ML-r2SCAN+rVV10 with HSE06 band edges predicts that W(110) on SnO(001) (litharge structure) has a ΦBn of -0.08 eV.
ML-r2SCAN+rVV10 with HSE06 band edges gives the Rh(001)–antifluorite-type Li2O(110) interface a ΦBn of 3.74 eV.
ML-r2SCAN+rVV10 with HSE06 band edges predicts that the TiN(001)–B-type pentoxide-type Nb2O5(100) interface has a ΦBn of 0.38 eV.
ML-r2SCAN+rVV10 with HSE06 band edges predicts that the NiAl(110)–TiO2(001) (anatase type) interface has a ΦBn of 0.11 eV.
ML-r2SCAN+rVV10 with HSE06 band edges gives the Pb(111)–rock salt-type LiCl(110) interface a ΦBn of 3.78 eV.
ML-r2SCAN+rVV10 with HSE06 band edges gives the Cd(0001)–spinel-type MgGa2O4(001) interface a ΦBn of 1.22 eV.
ML-r2SCAN+rVV10 with HSE06 band edges predicts that the CuAu(101)–Ca-terminated orthorhombic perovskite-type CaZrO3(010) interface has a ΦBn of 2.45 eV.
ML-r2SCAN+rVV10 with HSE06 band edges gives the CoAl(110)–GeO2(110) (rutile type) interface a ΦBn of 0.74 eV.
ML-r2SCAN+rVV10 with HSE06 band edges gives the Cr(110)–calcite-type MgCO3(10−14) interface a ΦBn of 2.33 eV.
ML-r2SCAN+rVV10 with HSE06 band edges gives V(110) on WO3(001) (monoclinic tungsten trioxide structure) a ΦBn of -0.01 eV.
ML-r2SCAN+rVV10 with HSE06 band edges gives the Na(110)–TiO2(001) (anatase type) interface a ΦBn of -0.11 eV.
ML-r2SCAN+rVV10 with HSE06 band edges predicts that Pd(001) on CdF2(110) (fluorite structure) has a ΦBn of 1.24 eV.
ML-r2SCAN+rVV10 with HSE06 band edges predicts that the Hf(0001)–SnO2-terminated cubic perovskite-type BaSnO3(001) interface has a ΦBn of -0.69 eV.
ML-r2SCAN+rVV10 with HSE06 band edges predicts that the Mo(110)–scheelite-type PbWO4(001) interface has a ΦBn of 1.35 eV.
ML-r2SCAN+rVV10 with HSE06 band edges predicts that the TiN(001)–Al2O3(100) (β-gallia type) interface has a ΦBn of 1.46 eV.
ML-r2SCAN+rVV10 with HSE06 band edges predicts that the Al(001)–orthorhombic perovskite-type YAlO3(010) interface has a ΦBn of 3.20 eV.
ML-r2SCAN+rVV10 with HSE06 band edges gives the Pt(001)–pseudobrookite-type Ta3N5(110) interface a ΦBn of 0.84 eV.
ML-r2SCAN+rVV10 with HSE06 band edges predicts that the Pb(001)–rock salt-type NaCl(001) interface has a ΦBn of 2.87 eV.
ML-r2SCAN+rVV10 with HSE06 band edges predicts that the Ca(001)–B-type pentoxide-type Nb2O5(111) interface has a ΦBn of 0.21 eV.
ML-r2SCAN+rVV10 with HSE06 band edges predicts that the Cd(0001)–fluorite-type SrF2(111) interface has a ΦBn of 3.25 eV.
ML-r2SCAN+rVV10 with HSE06 band edges predicts that the Re(0001)–X1 oxyorthosilicate-type La2SiO5(−101) interface has a ΦBn of 2.61 eV.
ML-r2SCAN+rVV10 with HSE06 band edges gives the Pb(111)–fluorite-type CdF2(111) interface a ΦBn of 0.22 eV.
ML-r2SCAN+rVV10 with HSE06 band edges predicts that the Pd(001)–rutile-type MgF2(110) interface has a ΦBn of 3.41 eV.
ML-r2SCAN+rVV10 with HSE06 band edges gives the Pd(001)–wurtzite-type GaN(10−10) interface a ΦBn of 1.79 eV.
ML-r2SCAN+rVV10 with HSE06 band edges gives the Re(0001)–rock salt-type NaCl(001) interface a ΦBn of 2.85 eV.
ML-r2SCAN+rVV10 with HSE06 band edges predicts that the Mg(0001)–ilmenite-type ZnTiO3(0001) interface has a ΦBn of 0.73 eV.
ML-r2SCAN+rVV10 with HSE06 band edges gives the Ni(111)–B-type pentoxide-type Ta2O5(100) interface a ΦBn of 0.95 eV.
ML-r2SCAN+rVV10 with HSE06 band edges gives the Tl(0001)–fluorite-type SrF2(111) interface a ΦBn of 3.02 eV.
ML-r2SCAN+rVV10 with HSE06 band edges gives the Au(001)–fluorite-type ThO2(111) interface a ΦBn of 3.19 eV.
ML-r2SCAN+rVV10 with HSE06 band edges gives the CuPd(110)–B-type pentoxide-type Nb2O5(100) interface a ΦBn of 0.46 eV.
ML-r2SCAN+rVV10 with HSE06 band edges gives the Cu(001)–orthorhombic perovskite-type LaScO3(100) interface a ΦBn of 2.28 eV.
ML-r2SCAN+rVV10 with HSE06 band edges gives Nb(110) on Nb2O5(100) (B-type pentoxide structure) a ΦBn of 0.38 eV.